Machine-learning estimates, not calculations

* MgCO$_{3}$ (10-14) [R-3c] with an AlN (10-10) [P6$_{3}$mc] overlayer: surrogate r2SCAN+rVV10 work of separation 1.16 J m-2
* ZnTe (111)B [F-43m] with a CaAgAs (10-10) [P-62m] overlayer: surrogate r2SCAN+rVV10 work of separation 1.03 J m-2
* CaZnF$_{4}$ (112) [I4$_{1}$/a] with a Si (111) [Fd-3m] overlayer: surrogate r2SCAN+rVV10 work of separation 1.84 J m-2
* Fd-3m LaRu2(100) on I4/mmm NbGa3(001): surrogate r2SCAN+rVV10 work of separation 3.62 J m-2
* CuInS$_{2}$ (101) [I-42d] with a RuAl (110) [Pm-3m] overlayer: surrogate r2SCAN+rVV10 (remark: this method failed a lab check: work of separation) work of separation 1.95 J m-2
* Dy (0001) [P6$_{3}$/mmc] with a TiB (001) [Pnma] overlayer: surrogate r2SCAN+rVV10 work of separation 3.6 J m-2
* I-42d CaGeN2(100) on P42/nmc ZrO2(100): surrogate r2SCAN+rVV10 work of separation 2.1 J m-2
* W (110) coating on ZrSi (210) (FeB type): surrogate r2SCAN+rVV10 (remark: this method has passed no lab check, and failed one on pairs that react) work of separation 4.05 J m-2
* Hf$_{2}$Te (001) [C2/m] with an Ir (110) [Fm-3m] overlayer: surrogate r2SCAN+rVV10 work of separation 3.47 J m-2
* P21/m Ta2Se3(10-1) on I-42d SiO2(001): surrogate r2SCAN+rVV10 (remark: this method failed a lab check: work of separation) work of separation 0.86 J m-2
* Cr$_{2}$AlC (0001) [P6$_{3}$/mmc] with a Ti$_{6}$O (0001) [P-31c] overlayer: surrogate r2SCAN+rVV10 work of separation 5.83 J m-2
* P63/mmc BaAgSb(10-10) on P-3m1 Ac2O3(01-11): surrogate r2SCAN+rVV10 work of separation 0.38 J m-2